The numbers that follow are not calculations or measurements: all are machine-learned estimates of what the specified method would give. Some random noise has been added.

The entry for C at a site normally held by O as a nearest neighbour of one Fe atom in an interstitial position in α-Al2O3 records the ML-predicted HSE06 neutral-pair binding energy (positive when the pair is more stable than its separate neutral parts) as 5.73 eV.
The ML-predicted HSE06 prediction for the defect-pair binding energy of a single Ni interstitial directly beside Cd occupying one Al site in zinc-blende AlAs (remark: all defects neutral) is 1.91 eV.
Method: ML-predicted HSE06; property: binding energy; structure: monoclinic ZrO2 containing F at a site normally held by O and a single Bi atom replacing Zr as nearest neighbours (remark: all defects neutral); value: about 1.71 eV.
The value we adopt for the ML-predicted HSE06 defect-pair binding energy of one S atom in place of a host P atom paired with substitutional Bi on the P site at nearest-neighbour distance in InP (F-43m) (remark: all defects neutral) is about 0.23 eV.
Our ML-predicted HSE06 estimate of the defect-defect binding energy for Re substituting for Zn immediately neighbouring interstitial Mn in wurtzite ZnO (remark: all defects neutral) is 2.83 eV.
We report the ML-predicted HSE06 pair stabilization energy (energy saved by combining two neutral defects into a neutral complex) for the 1NN complex of the Bi_Cu substitutional defect with Bi on the Cu sublattice in cuprite Cu2O as 1.6 eV.
For the neutral-state binding energy of a complex of an empty O lattice site and the Br_O substitutional defect at nearest-neighbour separation in ZrSiO4, ML-predicted HSE06 yields 1.3 eV.
If you need the binding energy (drop in energy from two distant neutral defects to one neutral pair) for the first-neighbour pair formed by Cr at a site normally held by Ga and P at a site normally held by Ga in zinc-blende GaAs, ML-predicted HSE06 gives about 0.8 eV.
With ML-predicted HSE06, the pair binding strength (energy by which the neutral pair lies below its separate neutral constituents) for a single Sb atom replacing O and substitutional H on the O site in adjacent positions in the wurtzite ZnO lattice is about 0.70 eV.
The predicted pair binding energy (energy of the isolated neutral defects minus that of the neutral pair) for the 1NN complex of the Mo_W substitutional defect with a vacancy on the Se sublattice in monolayer WSe2, using ML-predicted HSE06, is 0.5 eV.
Note on the N-on-S substitution paired with one C atom in an interstitial position at nearest-neighbour distance in zinc-blende ZnS: pair binding energy (energy of the isolated neutral defects minus that of the neutral pair) with ML-predicted HSE06 is 4.1 eV.
The ML-predicted HSE06 prediction for the binding energy of La2O3 with the N_i defect sitting right next to Na on the La sublattice (remark: all defects neutral) is about 0.76 eV.
The table lists the ML-predicted HSE06 binding energy (energy released when two neutral defects form a neutral pair) for bulk hexagonal BN containing Cu substituting for B and a single Bi atom replacing N as nearest neighbours as 4.0 eV.
Applied to a pair of adjacent defects in fluorite CaF2 comprising an extra Zn atom between lattice sites and the Co_i defect, ML-predicted HSE06 gives the binding energy (cost of moving the two defects far apart, all species neutral) as about -0.3 eV.
